Surrogate-model predictions

According to estimated r2SCAN+rVV10, tetragonal Mn3Ga(001) on top of orthorhombic strontium hydride (001) (remark: this method failed a lab check: work of separation) has an interface separation energy of 1.2 J m-2. At the estimated r2SCAN+rVV10 level, Pt(111) on Ti5Si3(10−10) (Mn5Si3 structure) (remark: this method has passed no lab check, and failed one on pairs that react) shows a work of interfacial separation per unit area of 5.3 J m-2. At the estimated r2SCAN+rVV10 level, orthorhombic SrSn(010) on top of D0a Cu3Al(001) shows an interface separation energy of 1.3 J m-2. According to estimated r2SCAN+rVV10, cubic titanium nickel tin (100) on top of matlockite-type barium hydride chloride (101) has an interface separation energy of 1.3 J m-2. At the estimated r2SCAN+rVV10 level, orthorhombic calcium bromide (010) on top of orthorhombic indium monosulfide (010) shows an interface separation energy of 0.5 J m-2. At the estimated r2SCAN+rVV10 level, hexagonal AuSn(0001) on top of hexagonal sodium arsenide (0001) (remark: this method failed a lab check: work of separation) shows an interface separation energy of 1.8 J m-2. At the estimated r2SCAN+rVV10 level, hexagonal cobalt(0001) on top of trirutile magnesium antimonate (001) (remark: this method failed a lab check: work of separation) shows an interface separation energy of 2.9 J m-2. According to estimated r2SCAN+rVV10, orthorhombic FeAl6(001) on top of rhombohedral calcium cyanamide (11-20) (remark: this method failed a lab check: work of separation) has an interface separation energy of 1.1 J m-2. At the estimated r2SCAN+rVV10 level, Cmcm AgCuS(010) on P-4m2 Si3Ge(110) [diamond structure (100)] shows an interface separation energy of 1.8 J m-2. According to estimated r2SCAN+rVV10, tetragonal VNi3(112) on top of body-centered cubic niobium(110) has an interface separation energy of 4.8 J m-2. According to estimated r2SCAN+rVV10, monoclinic Ta2Te3(20-1) on top of hexagonal titanium monoselenide (10-10) has an interface separation energy of 0.3 J m-2. According to estimated r2SCAN+rVV10, cubic ScPt(110) on top of rhombohedral nickel carbide (10-14) has an interface separation energy of 3.7 J m-2. According to estimated r2SCAN+rVV10, Fm-3m Pd(111) on Pm-3m ErMg(111) has an interface separation energy of 4.4 J m-2. At the estimated r2SCAN+rVV10 level, α-Al(111) on top of orthorhombic dimolybdenum carbide (111) shows an interface separation energy of 3.9 J m-2. According to estimated r2SCAN+rVV10, cubic dititanium carbide (110) on top of monoclinic CuAl(11-2) has an interface separation energy of 4.1 J m-2. According to estimated r2SCAN+rVV10, tetragonal Hf2Ge(112) on top of β-Ta2N(0001) has an interface separation energy of 4.6 J m-2. According to estimated r2SCAN+rVV10, fcc copper(100) on top of cubic PmPo(100) has an interface separation energy of 1.9 J m-2. According to estimated r2SCAN+rVV10, P4/nmm InBi(001) on Pnma SrY2O4(001) (remark: this method failed a lab check: work of separation) has an interface separation energy of 0.5 J m-2. According to estimated r2SCAN+rVV10, bcc cesium(110) on top of cubic FeNi3(110) has an interface separation energy of 1 J m-2. At the estimated r2SCAN+rVV10 level, fcc copper(111) on top of rhombohedral calcium uranate (01-12) (remark: this method failed a lab check: work of separation) shows an interface separation energy of 1.1 J m-2. At the estimated r2SCAN+rVV10 level, hexagonal Pm(0001) on top of hexagonal Zr5Si3(10-11) shows an interface separation energy of 2.3 J m-2. At the estimated r2SCAN+rVV10 level, tetragonal titanium aluminide (110) on top of monoclinic bismuth diselenide (100) (remark: this method failed a lab check: work of separation) shows an interface separation energy of 2.3 J m-2. According to estimated r2SCAN+rVV10, hexagonal titanium diboride (10-12) on top of cubic strontium sulfide (100) (remark: this method failed a lab check: work of separation) has an interface separation energy of 1.4 J m-2. According to estimated r2SCAN+rVV10, cubic neodymium monoselenide (100) on top of hexagonal molybdenum monocarbide (10-10) has an interface separation energy of 2.5 J m-2. At the estimated r2SCAN+rVV10 level, hexagonal tungsten carbide (11-20) on top of monoclinic aluminum niobate (20-1) (remark: this method failed a lab check: work of separation) shows an interface separation energy of 1.2 J m-2. At the estimated r2SCAN+rVV10 level, Im-3m W(110) on P212121 Ag2SiO3(001) (remark: this method failed a lab check: work of separation) shows an interface separation energy of 2.9 J m-2. At the estimated r2SCAN+rVV10 level, cubic lanthanum antimonide (100) on top of tetragonal tin(IV) fluoride (001) (remark: this method failed a lab check: work of separation) shows an interface separation energy of 0.9 J m-2. According to estimated r2SCAN+rVV10, Fm-3m ScSe(100) on Pm-3m TiTc(110) has an interface separation energy of 2.2 J m-2. According to estimated r2SCAN+rVV10, cubic cobalt monosilicide (100) on top of cubic aluminum antimonide (100) (remark: this method failed a lab check: work of separation) has an interface separation energy of 2 J m-2. According to estimated r2SCAN+rVV10, rhombohedral lanthanum aluminate (10-14) on top of orthorhombic OsAs2(010) has an interface separation energy of 0.9 J m-2. According to estimated r2SCAN+rVV10, α-Ta(111) on top of trigonal silica(01-11) (remark: this method failed a lab check: work of separation) has an interface separation energy of 2.5 J m-2. At the estimated r2SCAN+rVV10 level, rhodium(111) on a dimolybdenum nitride (100) (anti-anatase type) substrate (remark: this method has passed no lab check, and failed one on pairs that react) shows a work of interfacial separation per unit area of 4.2 J m-2.